Output of a DFT surrogate for materials that may not exist (not calculations).

[ML-r2SCAN+rVV10] CaCu5-type YCo5(11-21) on a rhombohedral Bi2Te3(0001) substrate (remark: this method failed a lab check): work of separation = 1.91 J/m²
[ML-DFT (r2SCAN)] UPu2Na2K3S9 [R3, #146]: mean electron effective mass = 14.7 electron masses
[ML-r2SCAN+rVV10] CrGa2O6(100) surface [P2_1/c, #14]: ionization potential = 8.05 eV
[ML-hybrid DFT (HSE06)] SnPt6Pb5O18 [P4mm, #99]: formation energy = -0.88 eV per atom
[ML-r2SCAN+rVV10 with HSE06 band edges] Au(111)/monazite-type LaPO4(010) interface: electron barrier = 4.42 eV
[ML-DFT (r2SCAN)] Mg6Mo [Cmcm, #63]: shear modulus = 29.7 GPa
[ML-r2SCAN+rVV10] Cu(001) on Mo-ended Mo3Si(110) (A15 structure) (remark: this method failed a lab check): work of separation = 3.82 J/m²
[ML-DFT (r2SCAN)] AuIr/a-ZrO2, with 4.5 O/nm² at the interface (remark: a learned potential made the glass; this method failed a lab check): effective work function = 5.73 eV